Machine-learning estimates, not calculations

[ML-predicted r2SCAN+rVV10] NiGe (101) on CuSe₂ (010): W_sep = 1.5 J/m²
[ML-predicted r2SCAN+rVV10] BaS (100) on SrZn₂P₂ (101̄1): W_sep = 0.47 J/m²
[ML-predicted r2SCAN+rVV10] Ti (0001) on ZnFe₂O₄ (111) (remark: this method failed a lab check: work of separation): W_sep = 4.3 J/m²
[ML-predicted r2SCAN+rVV10] LaPt₂ (111) on Ca₄Bi₂O (001) (remark: this method failed a lab check: work of separation): W_sep = 1.42 J/m²
[ML-predicted r2SCAN+rVV10] Cu₂CdSiSe₄ (110) on Bi₂O₂Se (112): W_sep = 0.49 J/m²
[ML-predicted r2SCAN+rVV10] ZnPtF₆ (011̄2) on MnS (100): W_sep = 0.78 J/m²
[ML-predicted r2SCAN+rVV10] Cmce P(010) on P-4m2 Ga2AsP(112) [zincblende (110)]: W_sep = 0.26 J/m²
[ML-predicted r2SCAN+rVV10] ZrOS (110) on MgSe (100): W_sep = 0.69 J/m²
[ML-predicted r2SCAN+rVV10] Pnnm PtGe2(101) on Fm-3m GeTe(110) (remark: this method failed a lab check: work of separation): W_sep = 1.12 J/m²
[ML-predicted r2SCAN+rVV10] V₆Si₅ (010) on NbAs (001): W_sep = 4.51 J/m²
[ML-predicted r2SCAN+rVV10] Cu₂CdSiTe₄ (103) on NaScO₂ (101̄1): W_sep = 1.07 J/m²
[ML-predicted r2SCAN+rVV10] cubic CdSe (100) on Na₃As (0001): W_sep = 1 J/m²